Machine-learning estimates, not calculations

ML-HSE06 run on 4H-SiC, first-neighbour pair formed by Cl substituting for C and Cl substituting for C (remark: shallow levels aren't counted) finished: transition level above valence band (0/-1) = 3.05 eV
surrogate HSE06 run on α-Al2O3, complex of one P atom in place of a host O atom and Sr occupying one Al site at nearest-neighbour separation finished: stabilization energy of the pair in P_O(+4) + Sr_Al(0) → P_O–Sr_Al(+4) = 4.43 eV
surrogate HSE06 run on zinc-blende GaP (space group F-43m), Mg on Ga's site next to Ta on Ga's site finished: binding energy of the 0 complex = 0.43 eV
ML-estimated HSE06 run on diamond, nearest-neighbor pair of a Cl_C substitution and chlorine on the carbon site finished: binding energy associated with Cl_C(-1) + Cl_C(-1) → Cl_C–Cl_C(-2) = 4.73 eV
ML-estimated HSE06 run on Sc2O3 (space group Ia-3), migration of interstitial Ge, bixbyite, charge 0 finished: long-range migration barrier = 1.13 eV
ML-estimated r2SCAN run on SiGe, ordered as zinc blende (the real alloy is random), Al interstitial [+3] finished: migration enthalpy = 0.92 eV
estimated r2SCAN run on ZrO2 (space group P21/c), +3 state of diffusing Ru interstitials, monoclinic finished: migration enthalpy = 3.21 eV
ML-HSE06 run on rock-salt MgO, Al on Mg's site next to interstitial Cu finished: binding energy (positive if they attract) (Al_Mg(+1) + Cu_i(+1) → Al_Mg–Cu_i(+2)) = -0.2 eV
ML-HSE06 run on zinc-blende InP, Na_In-Cu_i complex finished: fixed-charge binding energy for Na_In(-2) + Cu_i(+1) → Na_In–Cu_i(-1) = 0.97 eV
ML-predicted HSE06 run on wurtzite GaN (space group P63mc), Fe on the Ga site paired with Mo on the Ga site finished: energy gain upon Fe_Ga(0) + Mo_Ga(+3) → Fe_Ga–Mo_Ga(+3) = -0.05 eV
surrogate HSE06 run on zinc-blende CdTe (space group F-43m), Si on Cd's site next to a vacancy of Te finished: reaction energy gain for Si_Cd(+2) + v_Te(0) → Si_Cd–v_Te(+2) = 0.19 eV
ML-HSE06 run on o-HfO2 (space group Pca21), interstitial Cr next to interstitial F finished: fixed-charge binding energy for Cr_i(+2) + F_i(-1) → Cr_i–F_i(+1) = 0.64 eV
ML-HSE06 run on wurtzite AlN, Ca substituting for Al next to Lu on the Al site finished: neutral-state association energy = 0 eV
ML-HSE06 run on rhombohedral LaAlO3, Ca_La-Zn_Al complex (remark: shallow levels aren't counted) finished: position of the +1/0 level above the VBM = 0.28 eV
surrogate HSE06 run on silicon, interstitial Fe next to interstitial N finished: binding energy in the neutral charge state = 1.46 eV
ML-predicted HSE06 run on In2O3, W_In–V_In pair in the -2 charge state, bixbyite finished: diffusion barrier = 3.13 eV